ML-DFT (r2SCAN) gives TiCa₃O₅ in P4/nbm, #125 an electronic contribution to the dielectric constant of 3.71.
ML-DFT (r2SCAN) predicts that LuRbO₂ in R3̄m, #166 has an electronic contribution to the dielectric constant of 3.53.
ML-hybrid DFT (HSE06) gives Lu2Zr4Si2O15 in Cm an electronic contribution to the dielectric constant of 3.63.
ML-r2SCAN+U and HSE06 predicts that TiSe2O5 in Ama2 has an electronic contribution to the dielectric constant of 4.13.
ML-r2SCANh predicts that MoSnHgO₆ in Pbcn, #60 has an electronic contribution to the dielectric constant of 4.97.
ML-r2SCAN+U and HSE06 gives MoZnF₅ in C2/c, #15 an electronic contribution to the dielectric constant of 2.31.
ML-DFT (r2SCAN) predicts that ZnFr₂F₄ in I4/mmm, #139 has an electronic contribution to the dielectric constant of 2.58.
ML-hybrid DFT (HSE06) gives InAs5O9 in P-3 an electronic contribution to the dielectric constant of 3.51.
ML-r2SCAN and r2SCAN+rVV10 predicts that PaPtRbTe₃ in Cmcm, #63 has an electronic contribution to the dielectric constant of 10.3.
ML-hybrid DFT (HSE06) gives BiIF2 in P-3m1 an electronic contribution to the dielectric constant of 4.99.
ML-r2SCAN and r2SCAN+rVV10 gives CsH₂AsO₄·H₂O in P2₁/m, #11 an electronic contribution to the dielectric constant of 2.42.
ML-hybrid DFT (HSE06) gives Al₂EuTe₄ in Cccm, #66 an electronic contribution to the dielectric constant of 6.52.
ML-DFT (r2SCAN) predicts that Sb2Mo2O11 in C2/m has an electronic contribution to the dielectric constant of 4.45.
ML-HSE06, on the structure from r2SCAN+U predicts that ZnFe₂As₂O₁₀H₂ in Pm, #6 has an ion-clamped dielectric constant from the HSE06 hybrid functional of 3.60.
ML-hybrid DFT (HSE06) predicts that UKSi₂O₇ in P4/mbm, #127 has an electronic contribution to the dielectric constant of 2.91.
ML-DFT (r2SCAN) gives Si₂S₃I₂ in P4̄, #81 a high-frequency dielectric constant ε∞ (r2SCAN) of 3.73.
ML-DFT (r2SCAN) predicts that Sr2MgWO6 in P21/c has a high-frequency dielectric constant ε∞ (r2SCAN) of 4.05.
ML-r2SCAN+U and HSE06 predicts that Nb₅O₁₂ in C2, #5 has an electronic contribution to the dielectric constant of 6.14.
ML-hybrid DFT (HSE06) gives MgB₂SnN₄ in I4̄2m, #121 an electronic contribution to the dielectric constant of 5.21.
ML-DFT (r2SCAN) predicts that TaAlO₄ in C222₁, #20 has an electronic contribution to the dielectric constant of 3.40.
ML-DFT (r2SCAN) gives Hf₃TmO₃N₃ in I2₁3, #199 an electronic contribution to the dielectric constant of 5.90.
ML-DFT (r2SCAN) predicts that Ba3SrTa2Co2O12 in P63/mmc has a high-frequency dielectric constant ε∞ (r2SCAN) of 5.53.
ML-hybrid DFT (HSE06) gives CuLa₃SiSe₇ in P6₃, #173 an electronic contribution to the dielectric constant of 7.15.
ML-DFT (r2SCAN) predicts that WMgO₄ in P222₁, #17 has an electronic contribution to the dielectric constant of 4.18.
ML-DFT (r2SCAN) gives Ba₃SrGe₂ in Pmc2₁, #26 an electronic contribution to the dielectric constant of 15.7.
ML-DFT (r2SCAN) predicts that FeGa₅NbMg₂O₁₃ in R3̄, #148 has an electronic contribution to the dielectric constant of 4.42.
ML-hybrid DFT (HSE06) predicts that MoZnMg₂O₆ in P2₁/c, #14 has an electronic contribution to the dielectric constant of 4.62.
ML-DFT (r2SCAN) predicts that W₂Na₂F₇ in Cmc2₁, #36 has a high-frequency dielectric constant ε∞ (r2SCAN) of 2.50.
ML-DFT (r2SCAN) predicts that Rb4I3Br in P1 has an electronic contribution to the dielectric constant of 2.61.
ML-DFT (r2SCAN) predicts that NaCaBeAlS4 in Pc has a high-frequency dielectric constant ε∞ (r2SCAN) of 4.18.
ML-r2SCAN and r2SCAN+rVV10 predicts that TlNaO in P6₃mc, #186 has an electronic contribution to the dielectric constant of 6.19.
ML-DFT (r2SCAN) predicts that Ga₂CaS₄ in R3̄m, #166 has a high-frequency dielectric constant ε∞ (r2SCAN) of 5.12.